Estimates from a network trained on simulations for materials that may not exist:

compound  functional  remark  static dielectric constant
ZrO2-Nb2O5-HfO2-Al2O3 glass (molar ratio 45.3:14.5:28.9:11.3)  ML-r2SCAN  a learned potential made the glass  20
SiO2-Na2O-WO3 glass (molar ratio 57.8:20.5:21.7)  ML-r2SCAN  a learned potential made the glass  6.2
La2O3-Y2O3-HfO2 glass (molar ratio 50.4:23.5:26.1)  ML-r2SCAN  a learned potential made the glass  24
Si0.47C0.28N0.11H0.14 glass (2.408 g/cm3)  ML-r2SCAN  a learned potential made the glass  10
Te81Sr19 glass  ML-r2SCAN  a learned potential made the glass  31
Te45Ge43As12 glass  ML-r2SCAN  a learned potential made the glass  28
HfO2-SrO-Al2O3 glass (molar ratio 80:17.4:2.6)  ML-r2SCAN  a learned potential made the glass  17
SiO2-Al2O3-K2O glass (molar ratio 66.7:25.3:8)  ML-r2SCAN  a learned potential made the glass  5.5
amorphous Co58Nb24Bi18 oxide  ML-r2SCAN  a learned potential made the glass  20
Bi65S24Se11 glass  ML-r2SCAN  a learned potential made the glass  35
ZnO-In2O3-GeO2 glass (molar ratio 70.9:16.3:12.8)  ML-r2SCAN  a learned potential made the glass  13
amorphous Sn73Ga27 oxide  ML-r2SCAN  a learned potential made the glass  14
amorphous Hf37Zr34Ti29 oxide  ML-r2SCAN  a learned potential made the glass  23
SiO2-WO3-Al2O3 glass (molar ratio 72:22.2:5.8)  ML-r2SCAN  a learned potential made the glass  4.9
SiO2-SrO-Y2O3 glass (molar ratio 75.5:18.1:6.4)  ML-r2SCAN  a learned potential made the glass  7.0
HfO2-SrO-ZrO2-SiO2 glass (molar ratio 48:18:17:17)  ML-r2SCAN  a learned potential made the glass  15
Hf0.73Si0.27O1.56N0.3 glass  ML-r2SCAN  a learned potential made the glass  16
TiO2-Y2O3-HfO2-SiO2 glass (molar ratio 75.9:7:11.8:5.3)  ML-r2SCAN  a learned potential made the glass  25
GeO2-Al2O3-ZrO2 glass (molar ratio 54.7:24.2:21.1)  ML-r2SCAN  a learned potential made the glass  10
amorphous Ti62Hf21Nb17 oxide  ML-r2SCAN  a learned potential made the glass  27
Bi2O3-TiO2-La2O3 glass (molar ratio 39.8:49.6:10.5)  ML-r2SCAN  a learned potential made the glass  27
La2O3-Al2O3-SiO2 glass (molar ratio 69.4:10.8:19.8)  ML-r2SCAN  a learned potential made the glass  22
amorphous As62Mg38 oxynitride with 45% N  ML-r2SCAN  a learned potential made the glass  12
amorphous W78Zn22 oxide  ML-r2SCAN  a learned potential made the glass  11